# Neural-network predictions for possibly hypothetical materials (not simulated directly)

[ML-r²SCAN] YAlSn2 (space group No. 123): g(EF) = 0.42 per eV per atom